Machine-learning estimates, not calculations

| Compound | Symmetry | System | Method | Remark | Result |
|---|---|---|---|---|---|
| cubic BN | - | first-neighbour pair formed by one Cl atom in an interstitial position and a single Sc atom replacing B | ML-predicted HSE06 | shallow levels aren't counted | transition level above valence band (0/-1) 4 eV |
| low quartz (SiO2) | - | 1NN complex of Lu occupying one Si site with Ag on the Si sublattice | surrogate HSE06 | shallow levels aren't counted | transition level above valence band (-1/-2) 2.99 eV |
| alpha-Al2O3 | R-3c | interstitial N atom and a single W atom replacing Al side by side | ML-HSE06 | shallow levels aren't counted | (-1/-2) level measured from the valence band maximum 7.04 eV |
| cubic In2O3 | - | one W atom in place of a host In atom adjacent to Mn at an interstitial site | ML-predicted HSE06 | shallow levels aren't counted | +5/+4 level, VBM-referenced 1.04 eV |